Approximate values from a learned model for possibly hypothetical materials:

compound & space group & case & method & remark & result \\
\hline
Ca$_{4}$Ga$_{3}$Al & Pmm2 & - & ML-r2SCAN & - & plasma frequency 3.5 eV \\
amorphous silicon lithium boron oxide (Li/(Si+Li+B) = 0.34, B/(Si+Li+B) = 0.3) & - & - & ML-r2SCAN+rVV10 & a learned potential made the glass & formation energy E$_{f}$ -2.7 eV atom⁻¹ \\
V$_{6}$Al$_{5}$ & Ibam & - & ML-r2SCAN, quasi-harmonic to first order & - & direction-averaged linear expansion coefficient α$_{L}$(300 K) computed with the r2SCAN functional 10 ×10⁻⁶ K⁻¹ \\
GaAg$_{2}$Te$_{2}$ & C2/c & - & ML-r2SCAN+rVV10 & - & ΔH$_{f}$ -0.1 eV atom⁻¹ \\
AlGaP (81.25% Al)–MgSSe (50% Se) heterointerface on a (001) AlAs substrate & - & - & ML-HSE06 + SOC & this method failed a lab check & conduction band offset ΔE$_{c}$ (positive if lower in Al$_{0.8125}$Ga$_{0.1875}$P) 0.5 eV \\
aluminum antimonide & - & - & ML-r2SCAN & - & electronic dielectric permittivity ε$_{el}$ (r2SCAN meta-GGA) 10 \\
Al$_{7}$Cr$_{7}$Mo$_{3}$Rh$_{2}$O$_{40}$ & F$\bar{4}$3m & - & ML-r2SCAN+U & - & predicted E$_{g}$ 0.0 eV \\
RaCu2(AsO4)2 & P-1 & - & ML-r2SCAN & - & m$_{h}$* 11 m0 \\
Mn3Ga2Ta(PO4)6 & P1 & - & ML-r2SCAN+U & - & m$_{h}$* 10 m0 \\
largely disordered BeTa on amorphous Al2O3 & - & - & ML-r2SCAN & a learned potential made the glass; this method failed a lab check & effective workfunction Φ$_{eff}$ 3.8 eV \\
SrGa$_{2}$As$_{2}$ & P2/m & (210) surface plane, from the bulk band edges & ML-HSE06 & - & valence band maximum below the vacuum level 3.5 eV \\
rubidium niobate & Amm2 & - & ML-r2SCAN & without LO-TO splitting & highest phonon wavenumber at q = 0 (without LO–TO splitting) 664 cm⁻¹ \\